| Compound | Symmetry | Functional | Result |
|---|---|---|---|
| Ag2CuGaSe4 | No. 82 | ML-r2SCAN | spin polarisation of current 5 % |
| Ca4Ta3Ti2W | No. 123 | ML-r2SCAN | mean sound speed 2.41 km/s |